# Properties predicted by machine learning for materials that may not exist (not first-principles results)

Crystal, Space group, Method, Plasma frequency [eV]
Ti6C4Bi, Cmcm, ML-DFT-r2SCAN, 2.6
rhombohedral Cu3Rh3Te8, No. 166, ML-DFT-r2SCAN, 2.5